Estimates, from a fitted model

For each compound: ML-estimated highest zone-centre phonon frequency [cm⁻¹]; ML-estimated total thermal conductivity [W/(m K)]; ML-estimated coefficient of linear thermal expansion [10⁻⁶/K]; ML-estimated bulk modulus [gigapascals]; ML-estimated mean atomic volume [Å³]
ZnFe2Se4 [Fd-3m], 266 2.99 11.9 64 20.5
BBi₃, 424 9.3 16.8 46.0 26.3
K₅Fe₂Au, 221 7.8 39.3 10.7 42.3
Nb4SiSb1.96As0.04, 393 8.1 9.5 133 18.87
NaSe1.99O0.01, 285 0.90 27.5 20.3 26.5
Mg₂CuO₂Cl₂, 678 5.3 15.9 57 14.51
Na₁₃OsO₆, 410 3.17 27.9 43.8 16.29
KTa₃O₈, 980 2.76 6.6 108 13.85
CaNa₂V₂FeO₈ [C2/m, no. 12], 871 2.39 12.0 87 12.77
Sr2Ti(RuO4)2, 771 2.19 9.9 129 12.78
SiV₄S₈ [F4̄3m, no. 216], 522 2.17 12.4 88 17.26
PrOF, 439 4.90 12.6 122 15.18
Sm₃Y₆Gd₂V₃O₂₄, 816 1.73 7.4 136 13.57
ONa₂C₄N₄, 2381 2.04 29.7 17.4 14.67
GdNi₀.₀₂Co₀.₉₈O₂.₉₈₂, 664 5.2 9.9 180 10.56
NaNiH₃ [Pm3̄m, no. 221], 1341 27.2 23.4 63 8.05